Surrogate-model predictions

Crystal & Symmetry & Case & Functional & Migration barrier [eV] \\
\hline
hexagonal lanthanum oxide & - & migration of the Si_O–Va_O pair, neutral & estimated HSE06 hybrid DFT & 2.08 \\
zircon-type ZrSiO4 & - & Fe_i diffusion, +1 charge state & surrogate r2SCAN meta-GGA & 0.44 \\
Ge (germanium) & - & Mn_i diffusion, +1 charge state & ML-HSE06 hybrid DFT & 0.39 \\
InP & F-43m & Ni migration by the interstitial mechanism, zinc-blende, charge 0 & ML-estimated r2SCAN meta-GGA & 0.72 \\
Ti & P63/mmc & Li migration by the vacancy mechanism, hcp, on Ti's site, paired with a vacancy of Ti & estimated r2SCAN meta-GGA & 0.76 \\
orthorhombic disilicon dinitride oxide & - & Pt_i diffusion, +2 charge state & estimated r2SCAN meta-GGA & 0.88 \\
SiC & F-43m & F migration by the vacancy mechanism, 3C, on Si's site, paired with a vacancy of Si, charge -1 & surrogate r2SCAN meta-GGA & 5.85 \\
polar orthorhombic hafnium oxide & - & migration of the N_O–Va_O pair, neutral & ML-HSE06 hybrid DFT & 2.12 \\
ZrO2 & P42/nmc & Ge migration by the vacancy mechanism, tetragonal, on Zr's site, paired with a vacancy of Zr, charge -4 & ML-HSE06 hybrid DFT & 2.93 \\
rhombohedral lithium tantalate & - & Ge_i diffusion, -2 charge state & surrogate HSE06 hybrid DFT & 0.96 \\